In place of calculations or measurements, all entries below give a machine-learned model's estimate of what the named method would yield. Some random noise has been added.

ML-estimated DFT (r2SCAN) puts the interfacial dopant segregation energy for N on a host lattice site at the Al/Ge(001) interface (remark: an idealized interface) at -3.0 eV.
In ML-estimated DFT (r2SCAN), the dopant segregation energy associated with the Mn_i defect sitting between the ZrO₁.₇₁N₀.₁₉ film and the SiGe₃(001) surface (remark: an idealized interface; a learned potential made the glass) is about -1.3 eV.
Note that the ML-estimated DFT (r2SCAN) interface segregation energy (lowest-energy interface site minus semiconductor bulk site) for one Sn atom in place of a host Si atom at the Si(001) face beneath a layer of NbNi₃ (remark: an idealized interface) is -0.2 eV.
Applied to interstitial Ni at an interface site in the Y₀.₈Sr₀.₂O₁.₄/Si(001) stack (remark: an idealized interface; a learned potential made the glass), ML-estimated DFT (r2SCAN) gives the interfacial segregation energy (energy at the preferred interface site, taking the semiconductor interior as zero) as about -0.20 eV.
With exchange and correlation described by ML-estimated DFT (r2SCAN), the interfacial dopant segregation energy for an extra Nb atom between lattice sites located at the Si(110)/LaGe boundary (remark: an idealized interface) is about -2.58 eV.
